Calculated results with some random noise added

When an As-on-Si substitution neighboring a F-on-C substitution in 4H-SiC (space group P6_3mc) is calculated with approximate HSE06, the binding energy (positive if they attract) (As_Si(+1) + F_C(-1) → As_Si–F_C(0)) is 2.38 eV.

We ran approximate HSE06 on a N-on-O substitution neighboring a Ti-on-Hf substitution in ferroelectric orthorhombic HfO2 and found that its binding energy (positive if they attract) (N_O(-1) + Ti_Hf(-2) + 2 e⁻ → N_O–Ti_Hf(-5)) is -0.17 eV.

When a C-on-O substitution neighboring a Li interstitial in quartz (SiO2) (space group P3_221) is calculated with approximate HSE06, the binding energy (positive if they attract) (between neutral defects) is 4.49 eV.

We ran approximate HSE06 on Bi on Si's site next to a vacancy of Si in diamond cubic Si (space group Fd-3m) and found that its binding energy (positive if they attract) (between neutral defects) is 2.52 eV.

We ran approximate HSE06 on P on Si's site next to interstitial O in beta-Si3N4 (space group P63/m) and found that its binding energy (positive if they attract) (P_Si(+1) + O_i(0) → P_Si–O_i(+1)) is 0.11 eV.

When a La-on-Al substitution neighboring an Y-on-Al substitution in alpha-Al2O3 (space group R-3c) is calculated with approximate HSE06, the binding energy (positive if they attract) (La_Al(+1) + Y_Al(0) → La_Al–Y_Al(+1)) is 0.15 eV.

We ran approximate HSE06 on a Hf-on-Ga substitution neighboring a S-on-O substitution in monoclinic Ga2O3 (remark: Hf_Ga–S_O(+5) may not be converged; the host may rearrange around Hf_Ga–S_O(+5); S_O(+4) may not be converged; the host may rearrange around S_O(+4)) and found that its binding energy (positive if they attract) (Hf_Ga(+1) + S_O(+4) → Hf_Ga–S_O(+5)) is -1.54 eV.

When a Sc-on-Al substitution neighboring an Y-on-Al substitution in AlN is calculated with approximate HSE06, the binding energy (positive if they attract) (Sc_Al(0) + Y_Al(0) → Sc_Al–Y_Al(0)) is -0.15 eV.